Machine-learning estimates, not calculations

θ-aluminum oxide (space group #12), complex of an Y atom occupying an Al lattice site and a Se atom occupying an O lattice site by estimated HSE06 hybrid DFT (remark: shallow levels aren't counted) → transition level ε(0/+) measured from the VBM 1.68 eV
β-Ga2O3 (space group C2/m), Mg on Ga's site next to interstitial Ni by ML-HSE06 hybrid DFT (remark: shallow levels aren't counted) → transition level ε(0/+) measured from the VBM 3.02 eV
m-zirconium dioxide, complex of a Zn atom occupying a Zr lattice site and a Ti atom occupying a Zr lattice site by ML-HSE06 hybrid DFT (remark: shallow levels aren't counted) → transition level ε(2-/0) measured from the VBM 1.23 eV
tetragonal STO, complex of a P atom occupying a Ti lattice site and a Ge atom occupying a Sr lattice site by surrogate HSE06 hybrid DFT (remark: shallow levels aren't counted) → transition level ε(+/3+) measured from the VBM 2.31 eV
monoclinic hafnia, complex of interstitial Li and a Li atom occupying a Hf lattice site by ML-estimated HSE06 hybrid DFT (remark: shallow levels aren't counted) → transition level ε(+/2+) measured from the VBM 0.33 eV
ordered Hf$_{0.5}$Zr$_{0.5}$O$_2$ (space group #7), complex of a Hf vacancy and a Sr atom occupying a Hf lattice site, modeled as an ordered alloy by ML-estimated HSE06 hybrid DFT (remark: shallow levels aren't counted) → transition level ε(2-/0) measured from the VBM 1.5 eV
tungstenite (tungsten disulfide) (space group #194), complex of interstitial H and a Na atom occupying a W lattice site by ML-predicted HSE06 hybrid DFT (remark: shallow levels aren't counted) → transition level ε(2-/-) measured from the VBM 0.57 eV
zinc-blende gallium arsenide, complex of interstitial F and an Ag atom occupying a Ga lattice site by ML-predicted HSE06 hybrid DFT (remark: shallow levels aren't counted) → transition level ε(3-/2-) measured from the VBM 1.02 eV
alpha-calcium fluoride, complex of a Ti atom occupying a Ca lattice site and a C atom occupying a Ca lattice site by surrogate HSE06 hybrid DFT (remark: shallow levels aren't counted) → transition level ε(+/2+) measured from the VBM 4.86 eV
4H-SiC (space group P63mc), P on C's site next to Pt on C's site by estimated HSE06 hybrid DFT (remark: shallow levels aren't counted) → transition level ε(+/2+) measured from the VBM 1.13 eV